According to ML-HSE, amorphous Ge22Se74Te4 (remark: a learned potential made the glass) has a predicted Eg excluding tail states of 2.30 eV.
At the ML-r²SCAN+rVV10 level, amorphous Si48P21Ti20B11 oxide (remark: a learned potential made the glass) shows a material density of 2.47 g/cm³.
At the ML-r²SCAN level, O8S2Ti (C2) shows a direction-averaged phonon thermal conductivity of the isotopically pure crystal at 300 K from the Boltzmann transport equation with r2SCAN of 1.64 W/(m K).
According to ML-HSE06+SOC, the MgS0.125Se0.625Te0.25/InxAl1−xP (x = 0.8125) interface (substrate: In0.375Ga0.625As(001)) (remark: this method failed a lab check) has a ΔEv (MgS0.125Se0.625Te0.25 relative to In0.8125Al0.1875P) of -0.53 eV.
At the ML-r²SCAN level, amorphous Si65La32Ti3 oxynitride with 11% N (remark: a learned potential made the glass) shows a predicted bandgap with tail states of 3.33 eV.
According to ML-r²SCAN, AsKO8Sb2 (C2/c) has a conduction-band effective mass of 0.43 m_0.
At the ML-r²SCAN level, Tl in Cu at 500 K shows a Gibbs energy of GB segregation of -0.75 eV.
At the ML-r²SCAN+rVV10 level, a neutral vacant Dy site in DyIO (P4/nmm) (Dy-rich regime) shows a ΔEf of 12.33 eV.